At the ML-r2SCAN+rVV10 with HSE06 band edges level, the tetragonal ZnSnP2 (110)/cubic SrTiO3 (100) heterojunction shows a VBO (ZnSnP2 relative to SrTiO3) of 2.13 eV. At the ML-r2SCAN+rVV10 level, the VS2/ML ZrS2 junction shows an ideal work of separation (unrelaxed) of 0.25 J/m². At the ML-HSE06+SOC level, the junction between Hg0.4375Cd0.5625S and Cd0.625Mg0.375S0.6875Se0.3125 grown on CdS0.0625Te0.9375(001) (remark: this method failed a lab check) shows a VBO (Hg0.4375Cd0.5625S relative to Cd0.625Mg0.375S0.6875Se0.3125) of 0.34 eV. At the ML-r2SCAN+rVV10 level, Sb11Ag4IrS16 (I-42m) shows a shear modulus of 13.9 GPa. According to ML-r2SCAN meta-GGA, Y2MgN (Cmcm) has a plasma energy of 2.67 eV. According to ML-r2SCAN meta-GGA, a (211)-oriented surface of OsAu3 (Pm-3m) has a surface energy per unit area of 1.08 J/m². According to ML-r2SCAN+rVV10, a (11-20)-oriented surface of Mg2TeSe (P3m1) (from the bulk band edges) has a VBM depth below vacuum of 5.94 eV. According to an ML model of a dielectric-dependent hybrid+SOC, the junction between SrHfO3 and AgNbO3 grown on YScO3(001) (remark: this method failed a lab check) has a CBO (AgNbO3 relative to SrHfO3) of -2.88 eV.